Estimated by a model fitted to DFT

formula & method & remark & work per unit area to separate the interface into two free surfaces [J m-2] \\
\hline
L12 VIr$_3$(111)/pyrite-type PdSb$_2$(111) interface & ML-estimated r2SCAN+rVV10 & - & 2.92 \\
Pbam PbZrO3(100) on P4/nmm AgLaOS(102) & ML-estimated r2SCAN+rVV10 & - & 1.35 \\
cubic Pd$_{13}$Te$_3$(100)/tetragonal TaAs(001) interface & ML-estimated r2SCAN+rVV10 & - & 4.11 \\
ferroelectric orthorhombic HfO$_2$(100)/orthorhombic ZnSiN$_2$(010) interface & ML-estimated r2SCAN+rVV10 & - & 3.13 \\
tetragonal TaTe$_4$(100)/orthorhombic V$_3$B$_4$(112) interface & ML-estimated r2SCAN+rVV10 & - & 1.14 \\
trirutile Bi$_2$MgO$_6$(100)/PbFCl-type BaHCl(001) interface & ML-estimated r2SCAN+rVV10 & - & 0.56 \\
orthorhombic FeB(001)/hexagonal SrPd$_5$(10$\bar{1}$0) interface & ML-estimated r2SCAN+rVV10 & - & 3.78 \\
P63/mmc NbSe2(0001) on P4/nmm LaSF(001) & ML-estimated r2SCAN+rVV10 & this method failed a lab check: work of separation & 0.35 \\